Surrogate-model predictions

rutile-type IrO₂(100) grown on orthorhombic AuSn₄(001); surrogate r²SCAN+rVV10; work of separation (WoS): 1.96 J m-2
Pnnm FeAs2(101) on Fd-3m CoCr2O4(110); surrogate r²SCAN+rVV10; work of separation (WoS): 1.33 J m-2
hexagonal ScB₂(0001) grown on cubic MgPd(100); surrogate r²SCAN+rVV10; work of separation (WoS): 3.86 J m-2
cubic Ni₃Ge(111) grown on hexagonal AuSn(0001); surrogate r²SCAN+rVV10; work of separation (WoS): 2.48 J m-2
Cu3Au-type NbIr₃(110) grown on orthorhombic SrSnO₃(010); surrogate r²SCAN+rVV10 (remark: this method failed a lab check: work of separation); work of separation (WoS): 3.03 J m-2
chalcopyrite MgGeP₂(110) grown on monoclinic Sr₂B₂O₅(001); surrogate r²SCAN+rVV10; work of separation (WoS): 1.11 J m-2
cubic Mo₃Ga(110) grown on hexagonal WC(11-20); surrogate r²SCAN+rVV10; work of separation (WoS): 5.17 J m-2
oP₁₀-CrB₄(001) grown on cubic FeCo(110); surrogate r²SCAN+rVV10; work of separation (WoS): 4.83 J m-2
cubic RuAl(111) grown on wurtzite-stannite Cu₂MgSiS₄(010); surrogate r²SCAN+rVV10 (remark: this method failed a lab check: work of separation); work of separation (WoS): 1.97 J m-2
C49 ZrSi₂(021) grown on orthorhombic Sc₂Se₃(001); surrogate r²SCAN+rVV10 (remark: this method failed a lab check: work of separation); work of separation (WoS): 0.95 J m-2
cubic Ge(110) grown on hexagonal TlInS₂(0001); surrogate r²SCAN+rVV10; work of separation (WoS): 0.69 J m-2
hexagonal VB₂(10-12) grown on face-centered cubic Au(111); surrogate r²SCAN+rVV10; work of separation (WoS): 2.9 J m-2
NiAl(110)/ZrO₂(210) (polar orthorhombic hafnia type) interface; surrogate r²SCAN+rVV10 (remark: this method failed a lab check: a work of adhesion's change between two substrates); interfacial cleavage energy: 1.09 J m-2
face-centered cubic Au(110) grown on hexagonal PrBr₃(10-10); surrogate r²SCAN+rVV10 (remark: this method failed a lab check: work of separation); work of separation (WoS): 0.39 J m-2
cubic YB₁₂(100) grown on monoclinic Cu₆Sn₅(001); surrogate r²SCAN+rVV10; work of separation (WoS): 2.16 J m-2
Fd-3m Lu2Sn2O7(110) on R-3m CdCN2(01-12); surrogate r²SCAN+rVV10; work of separation (WoS): 1.03 J m-2
tetragonal TaP(001) grown on hexagonal TaSi₂(10-10); surrogate r²SCAN+rVV10; work of separation (WoS): 4.69 J m-2
cubic CdTe(110) grown on orthorhombic GdScO₃(100); surrogate r²SCAN+rVV10; work of separation (WoS): 0.47 J m-2
Ca(111) on Ni2B(112) (CuAl2 structure); surrogate r²SCAN+rVV10 (remark: this method has passed no lab check, and failed one on pairs that react); interfacial cleavage energy: 3.09 J m-2
P-62m NaO(10-10) on Fm-3m HoN(100); surrogate r²SCAN+rVV10; work of separation (WoS): 1.12 J m-2
P63/mmc Dy(0001) on P6222 TaGe2(0001); surrogate r²SCAN+rVV10; work of separation (WoS): 3.16 J m-2
monoclinic ZrTe₃(10-1) grown on face-centered cubic Al(110); surrogate r²SCAN+rVV10; work of separation (WoS): 1.07 J m-2
P4/mmm CuAu(110) on C2/m NbSb2(001); surrogate r²SCAN+rVV10; work of separation (WoS): 2.58 J m-2
Fm-3m Ir(111) on P212121 BeO2H2(101); surrogate r²SCAN+rVV10 (remark: this method failed a lab check: work of separation); work of separation (WoS): 0.69 J m-2
K(110)/B-terminated aluminium diboride-structured AlB₂(0001) interface; surrogate r²SCAN+rVV10 (remark: this method has passed no lab check, and failed one on pairs that react); interfacial cleavage energy: 1.51 J m-2
GdFeO3-type SrRuO₃(010) grown on monoclinic As₂Te₃(001); surrogate r²SCAN+rVV10 (remark: this method failed a lab check: work of separation); work of separation (WoS): 0.87 J m-2
Im-3m Ta(110) on P-3m1 SrZn2As2(0001); surrogate r²SCAN+rVV10 (remark: this method failed a lab check: work of separation); work of separation (WoS): 2.4 J m-2
C11b TaNi₂(112) grown on body-centered cubic Li(100); surrogate r²SCAN+rVV10; work of separation (WoS): 2.51 J m-2
tetragonal Th₂N₂Te(102) grown on rhombohedral NaLuS₂(10-14); surrogate r²SCAN+rVV10; work of separation (WoS): 0.92 J m-2
rhombohedral Ti₈C₅(0001) grown on cubic TiRu(100); surrogate r²SCAN+rVV10; work of separation (WoS): 5.21 J m-2
P6422 TaSi2(0001) on P42/mnm MgF2(101); surrogate r²SCAN+rVV10 (remark: this method failed a lab check: work of separation); work of separation (WoS): 0.75 J m-2
hexagonal PtSb(10-10) grown on tetragonal Si₃Ge(210) [diamond structure (310)]; surrogate r²SCAN+rVV10 (remark: this method failed a lab check: work of separation); work of separation (WoS): 1.96 J m-2